Surrogate-model predictions

Compound & Functional & Remark & W$_{sep}$ [J/m2] \\
\hline
NiAl(110) on ZrO2(210) (polar orthorhombic hafnia structure) & surrogate r²SCAN+rVV10 & this method failed a lab check: a work of adhesion's change between two substrates & 1.09 \\
BaAg$_2$ (121) (Imma)/Cu (100) (Fm$\bar{3}$m) interface & surrogate r²SCAN+rVV10 & - & 1.99 \\
Ti$_4$O$_5$ (001) (I4/m)/BaZrO$_3$ (100) (Pm$\bar{3}$m) interface & surrogate r²SCAN+rVV10 & this method failed a lab check: work of separation & 2.63 \\
Fd-3m LaPt2(111) on Pnma GeSe(100) & surrogate r²SCAN+rVV10 & this method failed a lab check: work of separation & 1.73 \\
TiAl (001) (P4/mmm)/CsCl (110) (Pm$\bar{3}$m) interface & surrogate r²SCAN+rVV10 & this method failed a lab check: work of separation & 0.47 \\
PtTe$_2$ (0001) (P$\bar{3}$m1)/Pd$_2$Ge (10$\bar{1}$0) (P$\bar{6}$2m) interface & surrogate r²SCAN+rVV10 & - & 1.46 \\
Hf (0001) deposited on antifluorite-type Li$_2$O (111) & surrogate r²SCAN+rVV10 & this method failed a lab check: a work of adhesion's change between two substrates & 0.86 \\
TiGa$_3$ (112) (I4/mmm)/YGa$_2$ (10$\bar{1}$1) (P6/mmm) interface & surrogate r²SCAN+rVV10 & - & 2.16 \\